Surrogate-model predictions

Fm-3m Co2MnSn(110) on I41/amd Mo2N(101) by ML-estimated r2SCAN+rVV10 → work of separation per unit area 4.38 J/m²